# Neural-network predictions

We ran ML-r2SCAN+rVV10 on non-crystalline hafnium lutetium silicon zirconium oxide (Lu/(Hf+Lu+Si+Zr) = 0.17, Si/(Hf+Lu+Si+Zr) = 0.13, Zr/(Hf+Lu+Si+Zr) = 0.1) (remark: a learned potential made the glass) and found that its formation energy E$_f$ is -3.64 eV/atom.
When non-crystalline Ge–Sb–Se (26 at.% Ge, 42 at.% Sb and 32 at.% Se) is calculated with ML-r2SCAN+rVV10 (remark: a learned potential made the glass), the formation energy E$_f$ is -0.01 eV/atom.